Machine-learning estimates, not calculations

Crystal	Functional	Remark	Work of separation [J/m²]
TbMg (110)/ditungsten boride (001)	ML-predicted r2SCAN+rVV10	-	3.49
manganese titanate (01-12)/iron diphosphide (010)	ML-predicted r2SCAN+rVV10	-	1.35
cubic tantalum nitride (100)/lithium nitride (11-20)	ML-predicted r2SCAN+rVV10	this method failed a lab check: work of separation	2.37
I4/mmm VNi3(001) on Fm-3m YSe(100)	ML-predicted r2SCAN+rVV10	-	2.19